* Y2Hf3N6 (10-1) surface [No. 12]: ML-r2SCAN E_vac − E_VBM 3.86 eV